- I4/mcm Ta2Si(101) on P21/c TiO2(111): ML-r²SCAN+rVV10 (remark: this method failed a lab check) work of separation per unit area 2.33 J m-2
- orthorhombic TiSi(210)/marcasite-type CuSe₂(101): ML-r²SCAN+rVV10 (remark: this method failed a lab check) work of separation per unit area 1.78 J m-2
- Fm-3m NbC(100) on Pnma PbBr2(101): ML-r²SCAN+rVV10 (remark: this method failed a lab check) work of separation per unit area 0.56 J m-2
- rock-salt NdS(100)/cubic HfRu(110): ML-r²SCAN+rVV10 (remark: this method failed a lab check) work of separation per unit area 2.06 J m-2
- tetragonal Hf₃Ge₂(110)/trigonal CaMg₂Sb₂(0001): ML-r²SCAN+rVV10 (remark: this method failed a lab check) work of separation per unit area 1.82 J m-2
- CaFe2O4-type SrIn₂O₄(100)/β-SiB₃(110): ML-r²SCAN+rVV10 (remark: this method failed a lab check) work of separation per unit area 3.07 J m-2
- Immm Ti3B4(001) on R3m InSe(0001): ML-r²SCAN+rVV10 (remark: this method failed a lab check) work of separation per unit area 1.73 J m-2
- C2/m As2Te3(001) on F-43m BAs(110): ML-r²SCAN+rVV10 (remark: this method failed a lab check) work of separation per unit area 0.66 J m-2
- cubic YPd₃(100)/α-BiTaO₄(100): ML-r²SCAN+rVV10 (remark: this method failed a lab check) work of separation per unit area 2.10 J m-2
- perovskite LaRhO₃(100)/cubic Si(110), coincidence cell 3: ML-r²SCAN+rVV10 (remark: this method failed a lab check) work of separation per unit area 3.31 J m-2
- cubic BaF₂(111)/orthorhombic PdSi(101): ML-r²SCAN+rVV10 (remark: this method failed a lab check) work of separation per unit area 0.63 J m-2
- trigonal MgBr₂(0001)/rhombohedral NiCl₂(0001): ML-r²SCAN+rVV10 (remark: this method failed a lab check) work of separation per unit area 0.19 J m-2